Estimates, from a fitted model

Columns: ML-estimated lattice constant a [Å]; ML-estimated linear thermal expansion coefficient [10⁻⁶ K⁻¹]
Ho₂CoS₄ (Fd3̄m, No. 227), 10.51 10
GaCu (Pm3̄m, No. 221), 3.677 19
Mg₂Zr₃As (Fd3̄m, No. 227), 10.34 11
Pr₀.₉Y₀.₁ (P6₃/mmc, No. 194), 5.318 11
Dy₄.₃₆CoMg₀.₆₄ (F4̄3m, No. 216), 12.78 12
Al₀.₅₁Mn₀.₉₈₁P₁.₄₉ (P4/mmm, No. 123), 3.743 12
Ti₀.₂₉W₀.₇₁B₂ (P6/mmm, No. 191), 3.308 5.7
NdOCl₀.₂F₀.₈ (P4/nmm, No. 129), 4.053 14
ZrFe₀.₂₇Co₁.₇₃ (Fd3̄m, No. 227), 7.59 11
Ag₄Pt₂O (Fd3̄m, No. 227), 7.64 13
Zr₅AgB₃ (P6₃/mcm, No. 193), 7.62 8
Fd-3m LiNiV4O8, 8.99 11
Ba₃NaTaO₆ (R3̄c, No. 167), 10.06 15
Ta₃FeS₆ (P6₃22, No. 182), 5.776 12
PrPd₂Ga₂ (P4/nmm, No. 129), 4.348 14
ZrCe₂ (P6₃/mmc, No. 194), 4.869 7.8
La₂Ti₃Cu₉N₇ (P6̄, No. 174), 8.32 12
Pm-3m Mn3Ag0.54Sn0.46N0.86, 4.156 14
P63/mmc LaPt5Sn, 5.060 10
Sc(NaO)₃ (P6₃/m, No. 176), 8.23 20
Ag₂ZnGeS₄ (R3c, No. 161), 5.958 6.7
BaRu₄As₁₂ (Im3̄, No. 204), 8.62 10
CsPrO₂ (R3̄m, No. 166), 3.626 13
BaSn₂.₉₃In₀.₀₇ (P6₃/mmc, No. 194), 8.44 18